Approximate values: calculated results with some random noise added.

Approximate DFT (r2SCAN) predicts the segregation energy per defect for a 2-fold supercell of the Cu Σ27(115) boundary doped interstitially with C at site 1 to be about -0.84 eV.
The approximate hybrid DFT (HSE06) data give the impurity segregation energy (interface minus bulk InP) for C in place of As or P at the interface of In0.5Al0.5As on InP(001) (1.43×10¹⁴ per cm²) as about -0.35 eV.
Property: conduction band offset of GaSe with respect to MgSe2; system: P-6m2 GaSe(0001) on Pa-3 MgSe2(100); approximate r2SCAN+rVV10 with HSE06 band edges value: about -0.50 eV.
For a system consisting of a pair made of a Hf atom occupying a Ge lattice site and a Hf atom occupying a Ge lattice site in alpha-quartz GeO2 (P3121), the approximate hybrid DFT (HSE06) complex binding energy (isolated defects minus complex) for neutral defects is about -0.1 eV.
Modelling Ga0.1875Al0.8125As/Al0.4375In0.5625P, strained to GaAs (001) with approximate HSE06 + spin-orbit coupling, one finds that the conduction band offset of In0.5625Al0.4375P with respect to Al0.8125Ga0.1875As is 0.02 eV.
Within approximate hybrid DFT (HSE06), the metastable E_CBM - E(−1/0) for a pair made of a Zr atom occupying an Y lattice site and an O interstitial in cubic Y2O3 (Ia-3) comes to about 4.55 eV.
The approximate DFT (r2SCAN) result for the barrier to long-range migration in three dimensions of Sn migration by the interstitial mechanism in InP (F-43m, zinc-blende, charge 0) is 0.42 eV.
The value we adopt for the approximate DFT (r2SCAN) lowest obtained energy ΔE_min at 3.98 Å defect spacing and charge +2, measured from the closest-pair configuration of a pair made of a F atom occupying an O lattice site and a Sn atom occupying an In lattice site in InGaZnO4 (P2/m, an ordered alloy) is about -0.3 eV.
The approximate dielectric-dependent hybrid + spin-orbit coupling data give the valence band offset of β-Al0.75In0.25GaO3 with respect to β-Al0.25Ga1.75O3 for β-In0.25Al0.75GaO3/β-Ga1.75Al0.25O3, strained to β-Al0.25In0.25Ga1.5O3 (−201) (remark: this method failed a lab check: barrier for holes) as about 0.3 eV.
For a system consisting of F migration by the vacancy mechanism in La2O3 (P-3m1, hexagonal, on O's site, paired with a vacancy of O, charge +1) (remark: At the highest saddle the closed shell isn't the lowest electronic state; In r2SCAN a state with 2 unpaired electrons is lower at the lowest form or the saddle, and no path was calculated in it), the approximate DFT (r2SCAN) highest saddle-point energy for solute jumps is about 1.73 eV.
The approximate DFT (r2SCAN) result for the metastable E(−2/−1) - E_VBM of a pair made of a Ba atom occupying a Hf lattice site and a N atom occupying an O lattice site in monoclinic HfO2 (P21/c) is 2.82 eV.
For a pair made of a Ge atom occupying a Ga lattice site and interstitial H in beta-Ga2O3 (C2/m), approximate hybrid DFT (HSE06) gives the E_CBM - E(0/+2) as 0.0 eV.
In the approximate PBE0 description of a pair made of a Sn atom occupying an In lattice site and an O interstitial in InGaZnO4 (P2/m, an ordered alloy), the complex binding energy (isolated defects minus complex) for Sn_In[+1] + O_i[0] -> (Sn_In–O_i)[+1] is about 0.24 eV.
Turning to S in place of Ge or Si at the interface of Si0.75Ge0.25 on Si(110) (1.19×10¹⁴ per cm²) (remark: the alloy is an ordered stand-in), the approximate DFT (r2SCAN) ΔE (substituting for Ge in bulk Si0.75Ge0.25, relative to the main interface site) amounts to about 0.0 eV.
The predicted barrier to migration in the [0 0 1] direction for In migration by the interstitial mechanism in GeO2 (P42/mnm, rutile, charge +3) (remark: In r2SCAN a form with the displaced host atom further from the guest, or the host further rearranged, lies up to 0.5 eV below the lowest compact form), using approximate DFT (r2SCAN), is about 0.45 eV.
Within approximate r2SCAN+rVV10, the work of separation per unit area for Pm-3m BaZrO3(100) on Pnma MoO3(100) comes to 0.59 J/m².
